Please note that all values here are machine-learned estimates of the indicated method's results, not actual calculations or measurements. Some random noise has been added.

Estimated binding energy (separated minus paired, all defects neutral) for the nearest-neighbour configuration of germanium on the Te sublattice and an adsorbed manganese atom in monolayer MoTe$_{2}$ (surrogate hybrid DFT (HSE06)): 1.8 eV.
The surrogate DFT (r2SCAN) functional places the separation energy per unit area (after relaxation, impurity kept on the side that minimizes the energy) for Na (110) bonded to Sc$_{2}$O$_{3}$ (110) with fluorine at an areal density of 11.0 nm^-2 in between (remark: not checked against measurements) at 1.16 J/m^2.
The surrogate DFT (r2SCAN) functional places the dopant segregation energy (best interface site relative to the semiconductor interior, negative if the interface is preferred) for one hydrogen atom in an interstitial position at the Ge (001) face beneath a layer of HfSi$_{2}$ (remark: an idealized interface) at -1.3 eV.
The surrogate r2SCAN+rVV10 relaxed work of separation (cost per unit area of detaching the film, with the impurity on the more favourable face) for Tl (0001) on rock salt-structured TaN (110) with nitrogen at a dose of 7.3e14 cm^-2 between them (remark: this method has passed no lab check, and failed one on pairs that react) is about 0.5 J/m^2.
Using surrogate hybrid DFT (HSE06), we find that the complex binding energy (isolated defects minus complex) for neutral defects for Nb on Si's site next to interstitial O in 4H-SiC (P63mc) is 2.7 eV.
According to surrogate DFT (r2SCAN), the best-site segregation energy for phosphorus on a host lattice site at the interface of Zr$_{3}$Cu$_{4}$Si$_{2}$ on Si (110) (remark: an idealized interface) equals -1.06 eV.
The segregation energy (energy change on moving the dopant from inside the semiconductor to its most stable interface site) that surrogate DFT (r2SCAN) assigns to a single niobium interstitial at the plane of contact between Ag$_{3}$Sn (relaxed from COD 9011118) and Si (001) (remark: an idealized interface) is -1.40 eV.
The surrogate hybrid DFT (HSE06) binding energy (positive if they attract) (between neutral defects) for the N_As-Sr_Al associate in AlAs is 1.59 eV.
[surrogate DFT (r2SCAN)] The energy of segregation (dopant at the optimal interface site minus dopant in the semiconductor) for copper at an interstitial site at the junction of Cr and SiGe (001) (remark: an idealized interface) is -1.75 eV.
Surrogate r2SCAN+rVV10 puts the relaxed adhesion energy (work per area to split the interface, minimized over which surface keeps the impurity) for Sn (100) in contact with KCl (001) across an interface containing silicon at a dose of 3.4e14 cm^-2 (remark: this method failed a lab check: a work of adhesion's change between two substrates) at about 0.33 J/m^2.
In surrogate DFT (r2SCAN), the solute segregation energy (energy with the dopant at its preferred interface site less that with it in the semiconductor) associated with the Ga_Ge substitutional defect at the interface between Gd$_{5}$Si$_{3}$ (relaxed from COD 1533596) and Ge (111) (remark: an idealized interface) is -0.29 eV.
For reference, the surrogate DFT (r2SCAN) interface segregation energy (referenced to the dopant inside the semiconductor, negative if the best interface site attracts it) for an interstitial boron atom placed at the a-Ta$_{0.9}$Nb$_{0.1}$O$_{2.5}$-on-Si (001) interface (remark: an idealized interface; a learned potential made the glass) is -3.31 eV.
Surrogate r2SCAN+rVV10 predicts the relaxed separation work (lower of the values for leaving the impurity on the film or on the substrate) for RuAl (110) bonded to NaCl (110) with 2.7 atoms of boron per square nanometre in between (remark: this method failed a lab check: a work of adhesion's change between two substrates) to be 0.67 J/m^2.
For a bismuth-for-silicon substitution complexed with an oxygen-for-silicon substitution in zinc-blende SiGe (an ordered alloy), the binding energy (neutral defects, positive means attraction) expected from surrogate hybrid DFT (HSE06) is 0.9 eV.
The predicted binding energy Eb for neutral defects (positive means attraction) for a N vacancy adjacent to an Al self-interstitial in AlN, using surrogate hybrid DFT (HSE06), is 2.4 eV.
